Estimated by a model fitted to DFT

InNbO4(010) covered by GaF3(01-12) by ML-estimated r2SCAN+rVV10 -> work of separation 1.2 J/m²
Pnma IrGe(101) on Fm-3m Au(110) by ML-estimated r2SCAN+rVV10 -> work of separation 2.4 J/m²
KZnF3(100) covered by TaNi2(112) by ML-estimated r2SCAN+rVV10 (remark: this method failed a lab check: work of separation) -> work of separation 2.25 J/m²
Li(110)/quartz-structured GeO2(0001) interface by ML-estimated r2SCAN+rVV10 (remark: this method failed a lab check: a work of adhesion's change between two substrates) -> work of separation 2.35 J/m²
TlBiS2(0001) covered by A15 W(111) by ML-estimated r2SCAN+rVV10 (remark: this method failed a lab check: work of separation) -> work of separation 1.25 J/m²
I4/mmm Pt2Si(112) on C2/c Ta2O5(110) by ML-estimated r2SCAN+rVV10 (remark: this method failed a lab check: work of separation) -> work of separation 0.99 J/m²
Al(001)/bixbyite-structured In2O3(110) interface by ML-estimated r2SCAN+rVV10 (remark: this method failed a lab check: a work of adhesion's change between two substrates) -> work of separation 2.19 J/m²
LaMg3(100) covered by ZrSiS(001) by ML-estimated r2SCAN+rVV10 -> work of separation 1.33 J/m²
TeO3(0001) covered by SeO2(100) by ML-estimated r2SCAN+rVV10 -> work of separation 0.82 J/m²
HoRh(111) covered by Zr2Si(101) by ML-estimated r2SCAN+rVV10 -> work of separation 3.67 J/m²
NaAlF4(010) covered by Bi2Te2S(0001) by ML-estimated r2SCAN+rVV10 -> work of separation 0.21 J/m²
P21/m ZrSe3(001) on R3c LiTaO3(11-20) by ML-estimated r2SCAN+rVV10 -> work of separation 0.33 J/m²
Mo2C(010) covered by Nb2Se3(10-1) by ML-estimated r2SCAN+rVV10 -> work of separation 1.94 J/m²
Fe(110) on Sr-ended SrZrO3(101) (orthorhombic perovskite structure) by ML-estimated r2SCAN+rVV10 (remark: this method failed a lab check: a work of adhesion's change between two substrates) -> work of separation 1.14 J/m²
Al(110) covered by Co2AlSi2(11-20) by ML-estimated r2SCAN+rVV10 -> work of separation 2.26 J/m²
MgTe2(110) covered by MoGe2(001) by ML-estimated r2SCAN+rVV10 (remark: this method failed a lab check: work of separation) -> work of separation 1.62 J/m²
CdSnAs2(110) covered by Ni2B(110) by ML-estimated r2SCAN+rVV10 (remark: this method failed a lab check: work of separation) -> work of separation 2.73 J/m²
Pm-3m VTc(111) on Fm-3m CoSi2(110) by ML-estimated r2SCAN+rVV10 -> work of separation 4.5 J/m²
P6222 NbGe2(0001) on Pm-3m CuAu3(111) by ML-estimated r2SCAN+rVV10 -> work of separation 2.53 J/m²
TaN(11-20) [P-62m] covered by V2B3(010) by ML-estimated r2SCAN+rVV10 -> work of separation 5.46 J/m²
Ba(110)/Zr-terminated SrZrO3(101) interface by ML-estimated r2SCAN+rVV10 (remark: this method failed a lab check: a work of adhesion's change between two substrates) -> work of separation 1.3 J/m²
Cu3TaSe4(110) covered by MgAl2O4(110) by ML-estimated r2SCAN+rVV10 -> work of separation 0.94 J/m²
TiRe(110) covered by Ga(001) by ML-estimated r2SCAN+rVV10 -> work of separation 3.76 J/m²
ThSe2(101) covered by Ni(110) by ML-estimated r2SCAN+rVV10 (remark: this method failed a lab check: work of separation) -> work of separation 2.31 J/m²
LaCu2(0001) covered by Ir(110) by ML-estimated r2SCAN+rVV10 -> work of separation 4.72 J/m²
BaS(100) covered by YCuS2(100) by ML-estimated r2SCAN+rVV10 -> work of separation 0.49 J/m²
KF(100) covered by TiAl3(112) by ML-estimated r2SCAN+rVV10 (remark: this method failed a lab check: work of separation) -> work of separation 0.53 J/m²
I4/mmm TiGa3(112) on P21/c LaTaO4(001) by ML-estimated r2SCAN+rVV10 (remark: this method failed a lab check: work of separation) -> work of separation 0.97 J/m²
Pd(111)/N-terminated Ti3AlN(001) interface by ML-estimated r2SCAN+rVV10 (remark: this method has passed no lab check, and failed one on pairs that react) -> work of separation 4.1 J/m²
F-43m AlP(111)B on Fm-3m CdF2(111) by ML-estimated r2SCAN+rVV10 -> work of separation 1.85 J/m²
CrSi2(10-10) covered by Ca2Pt3O8(0001) by ML-estimated r2SCAN+rVV10 -> work of separation 2.45 J/m²
Ni(111) covered by NiSi(011) by ML-estimated r2SCAN+rVV10 -> work of separation 3.79 J/m²